Neural-network predictions for possibly hypothetical materials

YNbSi₇OsW [C2/m] was studied in ML-r2SCAN, where its min. plasma freq. equals 1.67 eV. ScZr₂Co₃ [P3̄m1] was studied in ML-r2SCAN, where its min. plasma freq. equals 4.07 eV. Within ML-r2SCAN, Sc₂Cu₂Zn₁₅ [R3̄m] is found to have a min. plasma freq. of 4.19 eV. Within ML-r2SCAN, Mn₂Pt₃Zn [Cmmm] is found to have a min. plasma freq. of 3.22 eV. Within ML-r2SCAN, Ca₃Ag₂Al₇ [R3̄m] is found to have a min. plasma freq. of 3.77 eV. Ti5Rh2Sn4 [Pbam] was studied in ML-r2SCAN, where its min. plasma freq. equals 1.48 eV. Ta₃AlB₄ [Pmmm] was studied in ML-r2SCAN, where its min. plasma freq. equals 3.54 eV. Within ML-r2SCAN, Hf₂Nb₄Mn₃N₃ [C2/c] is found to have a min. plasma freq. of 1.38 eV. Within ML-r2SCAN, SrLaY2Al2Zn2W4 [Fmm2] is found to have a min. plasma freq. of 1.97 eV. Within ML-r2SCAN, YAu [Cmcm] is found to have a min. plasma freq. of 3.42 eV. Within ML-r2SCAN, NiGe2As2Pt [R-3m] is found to have a min. plasma freq. of 4.16 eV. Mg₁₃Ga₂ [P1̄] was studied in ML-r2SCAN, where its min. plasma freq. equals 4.94 eV. Ti2WRu [P4/mmm] was studied in ML-r2SCAN, where its min. plasma freq. equals 5.68 eV. BaGaCu₃Pt₁₀Au₂ [Imma] was studied in ML-r2SCAN, where its min. plasma freq. equals 2.77 eV. Rh5SnSi2 [I4/mcm] was studied in ML-r2SCAN, where its min. plasma freq. equals 2.61 eV. Sc₅OsRh₄ [P4/mmm] was studied in ML-r2SCAN, where its min. plasma freq. equals 4.15 eV.